Surrogate-model predictions

P4/mbm Nb3Si2(100) on a Fm-3m Th(110) substrate / ML-predicted r2SCAN+rVV10 / work of separation: 3.18 J/m²
Pd(001) on WB(112) / ML-predicted r2SCAN+rVV10 (remark: this method has passed no lab check, and failed one on pairs that react) / work of separation: 4.17 J/m²
P4/nmm TmOI(001) on a F-43m GaAs(100) substrate / ML-predicted r2SCAN+rVV10 / work of separation: 0.41 J/m²
Fm-3m ZrO2(110) on Fm-3m HoN(100) / ML-predicted r2SCAN+rVV10 / work of separation: 1.87 J/m²
P63/mmc MnAs(10-10) on a Pnna SnWO4(010) substrate / ML-predicted r2SCAN+rVV10 (remark: this method failed a lab check: work of separation) / work of separation: 0.46 J/m²
P63/m Nb3Se4(10-10) on a Fm-3m PrH2(111) substrate / ML-predicted r2SCAN+rVV10 / work of separation: 1.38 J/m²
Pnnm CrB4(001) on an Im-3m Li(110) substrate / ML-predicted r2SCAN+rVV10 / work of separation: 2.54 J/m²
Pm-3m CoGa(110) on an Im-3m Fe(100) substrate / ML-predicted r2SCAN+rVV10 / work of separation: 3.82 J/m²